Machine-learning estimates, not calculations

When cubic YZn(110) grown on tetragonal Ba3SiO5(001) is calculated with ML-estimated r²SCAN+rVV10 (remark: this method failed a lab check: work of separation), the ideal work of separation (W_sep) is 1.22 J/m2.
When hexagonal WC(10-10) grown on P-Ti3AlC(110) is calculated with ML-estimated r²SCAN+rVV10, the ideal work of separation (W_sep) is 5.35 J/m2.
When the AgMg(110)–rutile-type MgF2(110) interface is calculated with ML-estimated r²SCAN+rVV10 (remark: this method failed a lab check: a work of adhesion's change between two substrates), the separation work is 0.61 J/m2.
When cubic PbSe(100) grown on rhombohedral double perovskite Ba2BiSbO6(01-12) is calculated with ML-estimated r²SCAN+rVV10, the ideal work of separation (W_sep) is 0.64 J/m2.
We ran ML-estimated r²SCAN+rVV10 on trigonal CaMg2Bi2(0001) grown on cubic SiC2N4(111) and found that its ideal work of separation (W_sep) is 1.1 J/m2.
When cubic TmAu(110) grown on face-centered cubic Au(111) is calculated with ML-estimated r²SCAN+rVV10, the ideal work of separation (W_sep) is 2.79 J/m2.
When cubic PbSe(110) grown on monoclinic BaBiO3(010) is calculated with ML-estimated r²SCAN+rVV10, the ideal work of separation (W_sep) is 0.76 J/m2.
We ran ML-estimated r²SCAN+rVV10 on hexagonal MoP(10-11) grown on CsCl-type TbMg(100) and found that its ideal work of separation (W_sep) is 3.35 J/m2.
We ran ML-estimated r²SCAN+rVV10 on Fm-3m Co2MnGa(110) on Ibam SiS2(110) (remark: this method failed a lab check: work of separation) and found that its ideal work of separation (W_sep) is 0.56 J/m2.
We ran ML-estimated r²SCAN+rVV10 on monoclinic TaTe2(20-1) grown on body-centered cubic Li(100) and found that its ideal work of separation (W_sep) is 1.58 J/m2.
When cubic FeNi3(100) grown on cubic CsH(110) is calculated with ML-estimated r²SCAN+rVV10 (remark: this method failed a lab check: work of separation), the ideal work of separation (W_sep) is 1.13 J/m2.
When P63/mmc Be(10-11) on Cmc21 Zn2PN3(100) is calculated with ML-estimated r²SCAN+rVV10 (remark: this method failed a lab check: work of separation), the ideal work of separation (W_sep) is 1.72 J/m2.
When rhombohedral Al4C3(0001) grown on trigonal SnSe2(0001) is calculated with ML-estimated r²SCAN+rVV10, the ideal work of separation (W_sep) is 0.4 J/m2.
When tetragonal MnGa(001) grown on rhombohedral KLaS2(10-14) is calculated with ML-estimated r²SCAN+rVV10 (remark: this method failed a lab check: work of separation), the ideal work of separation (W_sep) is 0.97 J/m2.
We ran ML-estimated r²SCAN+rVV10 on Pm-3m SrMg(100) on I4/m Hf5Te4(110) and found that its ideal work of separation (W_sep) is 0.99 J/m2.
We ran ML-estimated r²SCAN+rVV10 on hexagonal BaAgSb(11-20) grown on orthorhombic RuGa2(001) and found that its ideal work of separation (W_sep) is 1.68 J/m2.
When MgCu2-type YPt2(110) grown on cubic TiW(100) [bcc (100)] is calculated with ML-estimated r²SCAN+rVV10, the ideal work of separation (W_sep) is 4.28 J/m2.
We ran ML-estimated r²SCAN+rVV10 on the Co(0001)–Fe2P-type Pd2Si(11−21) interface (remark: this method has passed no lab check, and failed one on pairs that react) and found that its separation work is 3.41 J/m2.
When trigonal HfTe2(0001) grown on monoclinic HfS3(001) is calculated with ML-estimated r²SCAN+rVV10 (remark: this method failed a lab check: work of separation), the ideal work of separation (W_sep) is 0.28 J/m2.
We ran ML-estimated r²SCAN+rVV10 on Pm-3m YZn(110) on Fm-3m Rb2Se(111) (remark: this method failed a lab check: work of separation) and found that its ideal work of separation (W_sep) is 0.66 J/m2.
We ran ML-estimated r²SCAN+rVV10 on Fm-3m Al(111) on Pm-3m LaPd3(111) and found that its ideal work of separation (W_sep) is 2.55 J/m2.
When cubic Ir(111) grown on cubic V3Sb(111) is calculated with ML-estimated r²SCAN+rVV10, the ideal work of separation (W_sep) is 5.39 J/m2.
We ran ML-estimated r²SCAN+rVV10 on orthorhombic Ag3PS4(100) grown on tetragonal HgCdTe2(001) [zincblende (100)] and found that its ideal work of separation (W_sep) is 0.54 J/m2.
We ran ML-estimated r²SCAN+rVV10 on the Au(001)–Ti-ended aluminium diboride-type TiB2(0001) interface (remark: this method has passed no lab check, and failed one on pairs that react) and found that its separation work is 4.43 J/m2.
When Fm-3m DyH2(111) on Pm-3n Nb3Te(111) is calculated with ML-estimated r²SCAN+rVV10, the ideal work of separation (W_sep) is 2.24 J/m2.
We ran ML-estimated r²SCAN+rVV10 on R-3c LaCuO3(01-12) on Fm-3m NaCl(110) (remark: this method failed a lab check: work of separation) and found that its ideal work of separation (W_sep) is 0.65 J/m2.
We ran ML-estimated r²SCAN+rVV10 on F-43m AlP(111)A on R-3 BiI3(0001) and found that its ideal work of separation (W_sep) is 0.39 J/m2.
When cubic TiRu(111) grown on tetragonal TiAl(101) is calculated with ML-estimated r²SCAN+rVV10, the ideal work of separation (W_sep) is 4.29 J/m2.
When hexagonal ZrNi3(10-10) grown on cubic ZnS(100) is calculated with ML-estimated r²SCAN+rVV10 (remark: this method failed a lab check: work of separation), the ideal work of separation (W_sep) is 2.2 J/m2.
We ran ML-estimated r²SCAN+rVV10 on Ce(111) on SiO2(111) (α-cristobalite structure) (remark: this method failed a lab check: a work of adhesion's change between two substrates) and found that its separation work is 1.55 J/m2.
We ran ML-estimated r²SCAN+rVV10 on hexagonal VB2(10-11) grown on tetragonal Cr5B3(112) and found that its ideal work of separation (W_sep) is 4.65 J/m2.
When Im-3m Fe(111) on I-42m Ag2BaGeS4(100) is calculated with ML-estimated r²SCAN+rVV10 (remark: this method failed a lab check: work of separation), the ideal work of separation (W_sep) is 1.65 J/m2.